Estimates for ideal, clean interfaces

ML-estimated r2SCAN+rVV10 predicts that Mo-terminated SrMoO3(001) (cubic perovskite type) covered by Pt(111) (remark: this method has passed no lab check, and failed one on pairs that react) has a work of separation of 2.43 J/m².

ML-estimated r2SCAN+rVV10 predicts that Fm-3m ScB12(111) on Fd-3m LaMg2(111) has a work of separation of 4.59 J/m².

ML-estimated r2SCAN+rVV10 predicts that RbSmSe2(10-11) [R-3m] on a BiTaO4(110) [Pnna] substrate has a work of separation of 0.76 J/m².

ML-estimated r2SCAN+rVV10 predicts that P213 PdGa(100) on Pnma Sr3SiO(010) (remark: this method failed a lab check: work of separation) has a work of separation of 1.58 J/m².